Machine-learning estimates, not calculations

* Im-3m V(110) on P-43m Cu3TaS4(100): ML-estimated r2SCAN+rVV10 (remark: this method failed a lab check: work of separation) work of separation 2.47 J/m²
* VTc (111)/CdSnAs2 (110) stack: ML-estimated r2SCAN+rVV10 (remark: this method failed a lab check: work of separation) work of separation 3.15 J/m²
* Pd (100)/BeSiN2 (100) stack: ML-estimated r2SCAN+rVV10 (remark: this method failed a lab check: work of separation) work of separation 2.77 J/m²
* CoSi2 (110)/Ru7B3 (11-20) stack: ML-estimated r2SCAN+rVV10 work of separation 4.62 J/m²
* Ni3Se2 (01-12)/LiB3O5 (100) stack: ML-estimated r2SCAN+rVV10 (remark: this method failed a lab check: work of separation) work of separation 0.45 J/m²
* YSi (010)/Cu6Sn5 (110) stack: ML-estimated r2SCAN+rVV10 work of separation 2.18 J/m²
* MgCu2 (111)/TlSbTe2 (0001) stack: ML-estimated r2SCAN+rVV10 (remark: this method failed a lab check: work of separation) work of separation 0.95 J/m²
* Cmcm CaTi2O4(001) on Imm2 Cu2GeTe3(121): ML-estimated r2SCAN+rVV10 work of separation 1.34 J/m²
* Nb5Si3 (110)/VH2 (111) stack: ML-estimated r2SCAN+rVV10 work of separation 3.34 J/m²
* BaNiO3 (11-20)/RuSi (100) stack: ML-estimated r2SCAN+rVV10 work of separation 2.2 J/m²
* PdGe (011)/InVO4 (011) stack: ML-estimated r2SCAN+rVV10 (remark: this method failed a lab check: work of separation) work of separation 0.99 J/m²
* Zr3AlN (001)/Rh (110) stack: ML-estimated r2SCAN+rVV10 work of separation 5.12 J/m²